Machine-learning estimates for possibly hypothetical materials (not calculations):

| formula | symmetry | system | theory | remark | (0/1−) defect level below the bottom of the conduction band [eV] |
|---|---|---|---|---|---|
| AgMg2Ge3O8(OH) | P-1 | interstitial Ge (Ge_i) | ML-r2SCAN with HSE06 band edges | further charges may be stable | 0.58 |
| MoSe2 | P63/mmc | As on the Se site (AsSe) | ML-r2SCAN+rVV10 with HSE06 band edges | further charges may be stable | 1.29 |
| Cu2HgIn2Te5 | Cm | Hg on In's site | ML-HSE | further charges may be stable | 0.54 |
| Ca4SiN4 | P21/c | Li on the Ca site (LiCa) | ML-r2SCAN with HSE06 band edges | further charges may be stable | 1.80 |